Predictions of a model fitted to DFT for known or invented materials (not simulated directly).

crystal; symmetry; method; result
Ga2SbSe4Cl7; P21/c; ML-DFT (r2SCAN); r²SCAN bandgap excluding SOC 1.98 eV
Al2PtTi2; P4/m, #83; ML-DFT (r2SCAN); cohesive energy 5.17 eV per atom